Surrogate-model predictions

anatase TiO2 (I41/amd), As on Ti's site next to interstitial Mn / ML-DFT-HSE06 / binding energy of the complex (positive = bound) for (As_Ti–Mn_i)⁺³ from As_Ti⁺¹ + Mn_i⁺²: 0.17 eV
zincblende gallium(III) arsenide (F-43m), (C_Ga + In_Ga) complex / estimated DFT-HSE06 / binding energy of the complex (positive = bound) for E_F = E_v + E_g/2: 0.15 eV
baddeleyite (zirconium dioxide), (As_O + Ta_Zr) complex / ML-estimated DFT-HSE06 / binding energy of the complex (positive = bound) for (As_O–Ta_Zr)⁺² from As_O⁺¹ + Ta_Zr⁺¹: 0.13 eV
hexagonal La2O3 (P-3m1), Sc on La's site next to Se on O's site / ML-estimated DFT-HSE06 / binding energy of the complex (positive = bound) for neutral pair from neutral constituents: 0.72 eV
wurtzite ZnO (P63mc), C on Zn's site next to Nb on Zn's site / ML-predicted DFT-HSE06 / binding energy of the complex (positive = bound) for n-type limit, E_F = E_c: 0.96 eV
sapphire (aluminum oxide), (B_Al + C_i) complex / ML-estimated DFT-HSE06 / binding energy of the complex (positive = bound) for E_F = E_v + E_g/2: 1.95 eV
CuAu-I ordered InGaAs2 (P-4m2), Sn on Ga's site next to interstitial Cl, an ordered alloy / ML-estimated DFT-HSE06 / binding energy of the complex (positive = bound) for (Sn_Ga–Cl_i)⁰ from Sn_Ga⁺¹ + Cl_i⁻¹: 0.42 eV
c-indium(III) oxide, (Fe_In + F_i) complex / ML-estimated DFT-HSE06 / binding energy of the complex (positive = bound) for (Fe_In–F_i)⁰ from Fe_In⁰ + F_i⁰: 0.29 eV